Estimated by a model fitted to DFT

Al on W's site next to Cl on S's site in 2H-WS2 (P63/mmc) was studied in ML-HSE06 (remark: shallow levels aren't counted), where its (2-/-) CTL below the CBM equals 0.96 eV.
A nitrogen-on-oxygen substitution paired with a phosphorus-on-hafnium substitution in ferroelectric orthorhombic hafnium oxide was studied in estimated HSE06 (remark: shallow levels aren't counted), where its (7-/4-) CTL below the CBM equals 0.2 eV.
Within surrogate HSE06, Na on Ge's site next to Sn on Ge's site in diamond-cubic Ge (Fd-3m) (remark: shallow levels aren't counted) is found to have a (-/0) CTL below the CBM of 0.72 eV.
Be on Hf's site next to Ta on Zr's site in HfZrO4 (Pc) (an ordered alloy) was studied in surrogate HSE06 (remark: shallow levels aren't counted), where its (2-/-) CTL below the CBM equals 0.46 eV.